Estimates for ideal, clean interfaces

Pm-3m FeCo(110)/P4/nmm LaSF(001) stack / ML-predicted r2SCAN+rVV10 (remark: this method failed a lab check: work of separation) / ideal work of separation (W_sep): 1.96 J m-2
Cmcm HfTe5(010)/Fm-3m K2PdCl6(111) stack / ML-predicted r2SCAN+rVV10 (remark: this method failed a lab check: work of separation) / ideal work of separation (W_sep): 0.2 J m-2